* Rb3Sc3SnN2O12 (P-1): ML-r²SCAN electron effective mass for density of states calculations 10 m0
* CuPt2S4 (P2/m): ML-r²SCAN electron effective mass for density of states calculations 0.5 m0